These calculated values have been blurred a little, so none is exact.

For a system consisting of Au on Ga2AsP(001) (remark: this method failed a lab check: a barrier's change between two contacts on one III–V crystal; this method failed a lab check: a barrier's change between two nitrides or other such compounds on Si or Ge), the approximate r2SCAN with HSE06 band edges p-SBH is about 0.36 eV.
Within the approximate DFT-HSE06 approximation, the metastable E$_{c}$ − ε(0/-1) for the Sb vacancy in cubic gallium antimonide (remark: v_Sb(-1) can rearrange into a lower defect; v_Sb can rearrange into a lower defect) takes the value about 0.46 eV.
Note that the approximate DFT-HSE06 ε(-1/-2) − E$_{v}$ for the La–Nb complex (La$_{\mathrm{Hf}}$–Nb$_{\mathrm{Hf}}$) in m-hafnia is about 4.8 eV.
The approximate HSE06 + spin-orbit coupling result for the change in electron barrier height (ΔΦ$_{B}$,n) of a substitutional antimony impurity at the a-Ti$_{0.33}$(Si,Ge)0.67-on-Si$_{0.5}$Ge$_{0.5}$ contact (sample 4, atomic plane 5, Si site 1, first shell of 1 Ge and 3 Si) is about -0.88 eV.
Approximate DFT-HSE06 | interstitial Be diffusion in ordered zinc-blende InGaAs$_{2}$ (2+ charge state) | 2D migration barrier in the (0 0 1) plane | about 1.02 eV
In this work, the interface separation energy for β-Zr$_{2}$N$_{2}$S(0001) covered by cubic PbSe(100) at the approximate r2SCAN+rVV10 level is 0.83 J m⁻².
When Tl in place of Ge or Si at the interface of Si0.5Ge0.5 on Si(001) (1.69×10¹⁴ per cm²) (remark: the alloy is an ordered stand-in) is treated with approximate DFT-HSE06, the segregation energy E$_{seg}$ from the Si$_{0.5}$Ge$_{0.5}$ interior is 0.1 eV.
For the H–H complex (H$_{\mathrm{i}}$–H$_{\mathrm{i}}$) in monoclinic hafnia (P2$_{1}$/c, #14), the approximate DFT-HSE06 E$_{b}$ (neutral pair from neutral constituents, positive = bound) is 3.87 eV.
Using approximate DFT-r2SCAN, we find that the energy of the highest saddle point for an impurity jump for Au-vacancy-assisted migration of Au-site Zn in fcc gold is 0.28 eV.
According to approximate DFT-HSE06, the metastable E$_{c}$ − ε(+3/+2) for the N vacancy in wurtzite gallium nitride (P6$_{3}$mc, #186) equals about 2.67 eV.
